Properties predicted by machine learning for materials that may not exist (not first-principles results)

At the ML model of the study of a defect (r2SCAN, against HSE06's band edges) level, the point defect Al_{Ge} in Ag₆GeO₈S (I4₁/amd) (remark: further charges may be stable) shows a defect formation energy at mid-gap under the most favorable growth conditions of 1.0 eV.

According to ML-r2SCAN with HSE06 band edges, the point defect V_{Ga} in Ga₂CdSe₄ (Fd3̄m) (at the allowed chemical potentials that minimize its formation energy) (remark: further charges may be stable) has a formation energy with the Fermi level at midgap of 1.8 eV.

According to ML-r2SCAN with HSE06 band edges, In on Mg's site in CuMg2InS4 (I-42m) (in the growth that favours it most) (remark: further charges may be stable) has a formation energy with the Fermi level at midgap of -0.1 eV.

According to an ML model of the study of a defect (r2SCAN, against HSE06's band edges, with one trapped carrier's self-interaction removed), the point defect Nb_{Hf} in SnHfS₃ (Pnma) (remark: further charges may be stable) has a defect formation energy at mid-gap under the most favorable growth conditions of 0.9 eV.